ML-r2SCAN meta-GGA predicts that crystalline Nb3Mo on a HfO2 substrate, with 2 O/nm² at the interface (remark: a learned potential made the glass) has a rigid work of separation of 2.99 J m-2.
ML-r2SCAN+rVV10 predicts that the (10-10) surface plane of RbIr2Se3 in P-3m1, no. 164 has an ionisation energy of 3.83 eV.
an ML model of a learned potential gives non-crystalline As65Sb8S27 a volumetric mass density of 4.09 g/cm^3.
ML-r2SCAN meta-GGA predicts that amorphous Si47Al38Y15 oxynitride with 33% N (remark: a learned potential made the glass) has an estimated band gap including tail states of 3.49 eV.
ML-HSE06 hybrid DFT predicts that interstitial At in RbSbAtF3 in P-1 (remark: further charges may be stable) has a trap level Et − Ev (0/-1) of 1.41 eV.
ML-r2SCAN meta-GGA predicts that the GaAs(100)/NbB2 interface has an interface energy E_int of 1.38 J m-2.
ML-r2SCAN+rVV10 predicts that Li12Pa3CuTe14 in P6_3cm, no. 185 has a shear modulus μ of 10.5 GPa.
an ML model of the study of a defect (r2SCAN, against HSE06's band edges) predicts that interstitial H in LiLa2AuO4 in P-3m1 (remark: further charges may be stable) has a defect formation enthalpy at mid-gap EF under the growth conditions most favourable to the defect of 1.31 eV.
ML-r2SCAN with HSE06 band edges gives the H-terminated diamond(111)/Al interface (remark: this method failed a lab check) a Schottky barrier Φn of 4.86 eV.
ML-r2SCAN meta-GGA predicts that CaBi on amorphous Al2O3 (remark: a learned potential made the glass; this method failed a lab check) has a WF_eff of 3.47 eV.
ML-r2SCAN meta-GGA predicts that ruthenium containing dissolved chromium at 550 kelvin has a Gibbs free energy of grain boundary segregation of -0.18 eV.
ML-r2SCAN meta-GGA predicts that Se11Ir in P4/mmm, no. 123 has a shear modulus μ of 19.2 GPa.
ML-r2SCAN meta-GGA gives AgTeSe3 in C2/m, no. 12 an estimated bandgap of 0.00 eV.
ML-r2SCAN meta-GGA gives CdSrO2 in Pna2_1, no. 33 an effective mass of a hole (m*h) of 3.18 m_0.
ML-r2SCAN with HSE06 band edges gives the c-BN(001)/SrGe interface (remark: this method failed a lab check) a Schottky barrier Φn of 2.78 eV.
ML-r2SCAN meta-GGA gives Se2Sb in Fm-3m, no. 225 an electrical resistivity at 300 K of 56 μΩ cm.
ML-r2SCAN meta-GGA predicts that Sm2Fe15Ru2 in R-3m, no. 166 (remark: 4f levels left out) has an estimated bandgap of 0.00 eV.
ML-r2SCAN meta-GGA predicts that SbW on a ZrO2 substrate, with 2 O/nm² at the interface (remark: a learned potential made the glass; this method failed a lab check) has a WF_eff of 4.53 eV.
ML-r2SCAN with hybrid band edges predicts that amorphous Mg0.8In0.2O1.1 on 4H-SiC (remark: a learned potential made the glass; this method failed a lab check) has a CBO (Mg0.8In0.2O1.1 minus 4H-SiC) of -1.22 eV.
ML-r2SCAN meta-GGA predicts that Ba3Sr3AcLaNb6O24 in R-3, no. 148 has a shear modulus μ of 54 GPa.
an ML model of a dielectric-dependent hybrid+SOC predicts that KNbO3/PbTi0.75Ge0.25O3 on LSAT(001) (remark: this method failed a lab check) has a barrier height for electrons going from KNbO3 to PbTi0.75Ge0.25O3 of 0.67 eV.
an ML model of the study of adsorption in HSE06+D4 (starting from r2SCAN's structures) gives the (211) surface of Zr3CoAl2C in Fd-3m a H adsorption energy (HSE06+D4) of -1.42 eV.
ML-r2SCAN meta-GGA predicts that the ZnO(10-10)/Nb3Sn interface has an interface energy E_int of 0.24 J m-2.
ML-r2SCAN meta-GGA predicts that the neutral O vacancy (VO) in Ba4MgIr3O12 in R-3m, no. 166 (O-rich growth conditions) has a ΔEf of 2.79 eV.